Output of a DFT surrogate for known or invented materials.

K4FeO3 (Cc, monoclinic) by ML-r²SCAN+U and HSE06 → largest longitudinal g 131 mV m/N
TiPd5P2 (Immm, orthorhombic) by ML-r²SCAN → hydrostatic bulk modulus 163 GPa
Mg2Cd2GaIrS7 (P3) by ML-r²SCAN+rVV10 → hole mass (in the ab plane) 2.13 m_e
BaF2(111) (fluorite type) with a CuZn(110) overlayer by ML-r²SCAN+rVV10 (remark: this method failed a lab check) → work of adhesion (at most twice the metal's surface energy) 0.434 J/m²
BaCa2Po3 (P-3m1, trigonal) by ML-r²SCAN shifted to the HSE06 gap+SOC → refractive index at 589 nm (along c) 3.24
Ni2BiSb (P2/m, monoclinic) by ML-r²SCAN → states at Fermi level with spin-orbit coupling 0.552 per eV per atom
Li4Ta5Pd (P4/mmm, tetragonal) by ML-r²SCAN (remark: probably metallic, and in good metals electrons carry most of the heat) → minimum lattice thermal conductivity 0.650 W/(m K)
La3Sn6Ge2BRu6 (P4/mmm, tetragonal) by ML-r²SCAN → resistivity times mean free path 27.6 ×10⁻¹⁶ Ω m²